According to ML-HSE06 hybrid DFT, Zr on Cu's site in Cu2MnZrS4 (I-42m) (remark: further charges may be stable) has a (+1/0) donor level above the valence band of 1.82 eV.
At the ML-DD-RSH-CAM level, a tantalum-on-hafnium substitution in HfS$_2$ (hafnium disulfide) (P$\bar{3}$m1, #164) (remark: further charges may be stable) shows a (+1/0) donor level above the valence band of 1.40 eV.
According to ML-r2SCAN with HSE06 band edges, P on Si's site in Ag10Si4O13 (P-1) (remark: further charges may be stable) has a (+1/0) donor level above the valence band of 1.59 eV.
According to ML-r2SCAN+rVV10 with HSE06 band edges, W on Nb's site in Ag3NbS4 (P-43m) (remark: further charges may be stable) has a (+1/0) donor level above the valence band of 1.27 eV.
According to ML-r2SCAN with HSE06 band edges, Br on Se's site in Cu2HgSiSe4 (Pmn21) (remark: further charges may be stable) has a (+1/0) donor level above the valence band of 0.99 eV.
According to ML-HSE06 hybrid DFT, an interstitial hydrogen atom in V$_2$O$_{11}$Se$_2$ (C2/c, #15) (remark: further charges may be stable) has a (+1/0) donor level above the valence band of 2.18 eV.
According to ML-r2SCAN with HSE06 band edges, Mg on Ba's site in Ba3MgNb2S9 (P-3m1) (remark: further charges may be stable) has a (+1/0) donor level above the valence band of 0.15 eV.
At the ML-r2SCAN+rVV10 with HSE06 band edges level, Br on Se's site in SiSe2 (P21/c) (remark: further charges may be stable) shows a (+1/0) donor level above the valence band of 1.87 eV.
At the ML-r2SCAN with HSE06 band edges level, an oxygen-on-phosphorus substitution in Sn$_2$RbCsP$_2$ (P3m1, #156) (remark: further charges may be stable) shows a (+1/0) donor level above the valence band of 0.50 eV.
According to ML-HSE06 hybrid DFT, a substitutional oxygen dopant in As (arsenic) (P2/c, #13) (remark: further charges may be stable) has a (+1/0) donor level above the valence band of 0.14 eV.
According to ML-HSE06 hybrid DFT, an arsenic-site vacancy in Mg$_2$BaTe$_6$As$_6$ (P$\bar{1}$, #2) (remark: further charges may be stable) has a (+1/0) donor level above the valence band of 0.59 eV.
At the ML-HSE06 hybrid DFT level, Ba on N's site in YN (Fm-3m) (remark: further charges may be stable) shows a (+1/0) donor level above the valence band of 0.95 eV.
According to ML-HSE06 hybrid DFT, a lanthanum-on-bismuth substitution in Bi$_4$O$_7$ (P$\bar{1}$, #2) (remark: further charges may be stable) has a (+1/0) donor level above the valence band of 0.42 eV.
At the ML-r2SCAN with HSE06 band edges level, interstitial Li in GaPaO4 (P2/c) (remark: further charges may be stable) shows a (+1/0) donor level above the valence band of 3.90 eV.
At the ML-HSE06 hybrid DFT level, a K interstitial in monoclinic K<sub>2</sub>SrUSe<sub>4</sub> (P2/m) (remark: further charges may be stable) shows a (+1/0) donor level above the valence band of 1.88 eV.
At the ML-r2SCAN with HSE06 band edges level, Se on P's site in BaPt2P3 (P21/c) (remark: further charges may be stable) shows a (+1/0) donor level above the valence band of 0.45 eV.